# Machine-learning estimates

ML-r2SCAN run on CoGeLi2O4 (#7) finished: mean linear thermal expansion at 300 K = 9.8 ppm/K
ML-r2SCAN run on SiPd2 (P63/mmc) finished: phonon-limited resistivity at 300 K = 16.8 μΩ cm
ML-r2SCAN run on MgMo3Nb4 (#162), neutral missing Nb atom, μ_Nb at the Nb-rich limit finished: defect formation energy = 2.89 eV
ML-r²SCAN+rVV10 run on AgCr2S4 (C2/m) finished: energy of formation = -0.74 eV/atom
ML-r²SCAN+rVV10 run on monolayer ZrSe2 on Os(10-10) finished: unrelaxed work of separation = 1.67 J/m²
ML-r²SCAN+rVV10 run on BaS(100) [Fm-3m]/V(100) [Im-3m], coincidence cell 3 (remark: this method failed a lab check) finished: work of separation = 1.38 J/m²
ML-r²SCAN+rVV10 run on TiSi2(111) [Fddd]/CuAlS2(101) [I-42d] (remark: this method failed a lab check) finished: work of separation = 0.99 J/m²
ML-r2SCAN run on amorphous Ta47La28Fe25 oxide (remark: a learned potential made the glass) finished: static dielectric constant = 19.9
ML-r²SCAN with HSE06 band edges run on Ca2VN3 (Cmce), N vacancy (remark: further charges may be stable) finished: transition level above valence band (+1/0) = 2.25 eV
ML-r²SCAN+rVV10 run on amorphous Hf55Fe45 oxide (remark: a learned potential made the glass) finished: formation energy = -3.11 eV/atom
ML-HSE06 run on F6NaTa (#148), missing F atom (remark: further charges may be stable) finished: transition level above valence band (+1/0) = 6.83 eV
ML-r2SCAN run on BaCaPd12V2 (#123) finished: shear modulus = 48.0 GPa
ML-r²SCAN+rVV10 run on Ga2SbS4 (P4/nnc) finished: energy of formation = -0.65 eV/atom
ML-HSE06 + spin-orbit coupling run on InxGa1−xP (x = 0.5)–GaAs1−xPx (x = 0.6875) heterointerface on a (110) Ge substrate (remark: this method failed a lab check) finished: electron barrier from the first layer into the second = 0.01 eV
ML-r²SCAN+U run on Cu8Fe6O15Sr2 (#5) finished: energy of formation = -1.42 eV/atom
ML-r²SCAN+rVV10 run on Mg7SnTe8 (#160) finished: mean lattice thermal conductivity with one isotope of each element at 300 K by the Boltzmann equation in r2SCAN = 3.8 W/(m K)
ML-r²SCAN+rVV10 run on a-Hf0.41Zr0.34Ca0.25O1.75 (remark: a learned potential made the glass) finished: density = 6.55 g/cm³
an ML model of a dielectric-dependent hybrid + spin-orbit coupling run on YInO3–PbHfxTi1−xO3 (x = 0.25) heterointerface on a (001) PbGeO3 substrate (remark: this method failed a lab check) finished: electron barrier from the first layer into the second = -1.68 eV
ML-r²SCAN+rVV10 run on a-Sb20Se46Te34 (remark: a learned potential made the glass) finished: formation energy = -0.03 eV/atom
an ML model of a dielectric-dependent hybrid + spin-orbit coupling run on β-Al1.25In0.25Ga0.5O3–β-(AlxGa1−x)2O3 (x = 0.625) heterointerface on a (−201) β-Al0.25Ga1.75O3 substrate (remark: this method failed a lab check) finished: electron barrier from the first layer into the second = 0.26 eV
ML-r2SCAN run on Mn2InCr3O8 (R-3m), (0001) surface, from the bulk band edges finished: ionization energy = 4.48 eV
ML-r²SCAN+rVV10 run on Ag7Au2 (#162), (10-11) surface plane finished: work function = 4.46 eV
ML-r2SCAN run on Sn (#227), single niobium impurity atom finished: heat of solution from its element = 2.75 eV
ML-r²SCAN+rVV10 with HSE06 band edges run on YB12(110) [Fm-3m]/KH(100) [Fm-3m] contact (remark: this method failed a lab check) finished: electron barrier = 1.37 eV